Machine-learning estimates, not calculations

tetragonal Ba$_3$SiO$_5$(001)/SiO$_2$(001) [P4$_1$2$_1$2] was studied in estimated r²SCAN+rVV10, where its work per unit area to separate the interface into two free surfaces equals 2.8 J m-2. rhombohedral PdCoO$_2$(0001)/ilmenite-type CaSnO$_3$(01$\bar{1}$2) was studied in estimated r²SCAN+rVV10 (remark: this method failed a lab check: work of separation), where its work per unit area to separate the interface into two free surfaces equals 2.19 J m-2. I4/mmm WSi2(101) on R-3m NaTmS2(10-14) was studied in estimated r²SCAN+rVV10 (remark: this method failed a lab check: work of separation), where its work per unit area to separate the interface into two free surfaces equals 0.95 J m-2. Within estimated r²SCAN+rVV10, hexagonal La(0001)/cubic BeSe(110) (remark: this method failed a lab check: work of separation) is found to have a work per unit area to separate the interface into two free surfaces of 1.29 J m-2. Within estimated r²SCAN+rVV10, a film of Sb(0001) on LaInO$_3$(100) (remark: this method failed a lab check: a work of adhesion's change between two substrates) is found to have a reversible work per unit area to separate the interface into two free surfaces of 0.53 J m-2. Within estimated r²SCAN+rVV10, cubic Li$_2$Te(110)/rhombohedral CaPtF$_6$(01$\bar{1}$2) is found to have a work per unit area to separate the interface into two free surfaces of 0.74 J m-2. orthorhombic Cu$_3$AsS$_4$(010)/zircon-type ThSiO$_4$(100) was studied in estimated r²SCAN+rVV10, where its work per unit area to separate the interface into two free surfaces equals 0.89 J m-2. cubic Pd$_3$Sn(100)/cubic SrMg(110) was studied in estimated r²SCAN+rVV10, where its work per unit area to separate the interface into two free surfaces equals 2.83 J m-2. C2/c Ta2O5(100) on R-3m RbErS2(10-14) was studied in estimated r²SCAN+rVV10, where its work per unit area to separate the interface into two free surfaces equals 0.7 J m-2. Within estimated r²SCAN+rVV10, Fe2P-type Pd$_2$Si(0001)/cubic RhSi(111) is found to have a work per unit area to separate the interface into two free surfaces of 4.06 J m-2. Within estimated r²SCAN+rVV10, C2/m BaBiO3(10-1) on Pnma LaYO3(001) is found to have a work per unit area to separate the interface into two free surfaces of 2.13 J m-2. face-centered cubic Pd(100)/A15 W(100) was studied in estimated r²SCAN+rVV10, where its work per unit area to separate the interface into two free surfaces equals 5.26 J m-2. Within estimated r²SCAN+rVV10, P63/mmc Ti(10-11) on P6322 Ni3N(0001) is found to have a work per unit area to separate the interface into two free surfaces of 6.8 J m-2. Within estimated r²SCAN+rVV10, cubic ScAs(100)/cubic LaMg(100) is found to have a work per unit area to separate the interface into two free surfaces of 1.63 J m-2. cubic GaN(111)A/rhombohedral ScCl$_3$(0001) was studied in estimated r²SCAN+rVV10, where its work per unit area to separate the interface into two free surfaces equals 1.37 J m-2. a film of Pd(001) on baddeleyite-structured HfO$_2$(001) was studied in estimated r²SCAN+rVV10 (remark: this method failed a lab check: a work of adhesion's change between two substrates), where its reversible work per unit area to separate the interface into two free surfaces equals 1.45 J m-2.